These calculated values have been blurred a little, so none is exact

## molybdenite (MoS2) in P63/mmc, N_S-Ta_Mo pair
approximate HSE06 results
binding energy of the pair in charge state 0: 0.05 eV

## quartz (SiO2) in P3221, N at a site normally held by O and substitutional Ga on the Si site side by side
approximate HSE06 results
remark: the host may rearrange around Ga_Si–N_O(+3); Ga_Si–N_O(+3) may not be converged
fixed-charge binding energy for Ga_Si(+1) + N_O(+1) + h⁺ → Ga_Si–N_O(+3): 4.05 eV

## zinc-blende InP in F-43m, nearest-neighbor pair of Si in place of one In atom and S in place of one P atom
approximate HSE06 results
binding energy for E_F pinned at the conduction band's bottom: -0.9 eV

## silicon, nearest-neighbour pair of the C-on-Si substitution and substitutional C on the Si site
approximate HSE06 results
neutral binding energy: -1.89 eV

## InGaZnO4 in P2/m, Al_Ga-Li_Zn pair, an ordered alloy
approximate HSE06 results
charge-conserving binding energy for Al_Ga(0) + Li_Zn(0) → Al_Ga–Li_Zn(0): -0.18 eV

## monoclinic HfO2, C_O substitution paired with a H atom at an interstitial site
approximate HSE06 results
fixed-charge binding energy (q = -3): -0.43 eV

## hafnon (HfSiO4), Al substituting for Si and substitutional Si on the Hf site on neighbouring sites
approximate HSE06 results
remark: Al_Si–Si_Hf can rearrange into a lower defect
binding energy of the complex formed via Al_Si(-1) + Si_Hf(0) → Al_Si–Si_Hf(-1): 0.64 eV

## α-Al2O3, vacancy of O next to interstitial H
approximate HSE06 results
charge-neutral pair binding energy: 2.77 eV

## wurtzite GaN, As at a N site paired with a vacant N site
approximate HSE06 results
binding energy associated with As_N(0) + v_N(-1) → As_N–v_N(-1): 1.38 eV

## bixbyite In2O3, C on the O sublattice paired with Sn at a site normally held by In at nearest-neighbour distance
approximate HSE06 results
binding energy (positive if they attract) (between neutral defects): 0.79 eV

## beta-Ga2O3 in C2/m, empty Ga lattice site next to In on the Ga sublattice
approximate HSE06 results
remark: In_Ga–v_Ga can rearrange into a lower defect; v_Ga can rearrange into a lower defect
binding energy (positive if they attract) (between neutral defects): 0.67 eV

## monoclinic ZrO2, N_O-N_O complex
approximate HSE06 results
binding energy of the pair in charge state +1: 2.41 eV

## HfZrO4 in Pc, N_O-Sc_Hf pair, an ordered alloy
approximate HSE06 results
binding energy (positive if they attract) (N_O(+1) + Sc_Hf(-1) → N_O–Sc_Hf(0)): 0.61 eV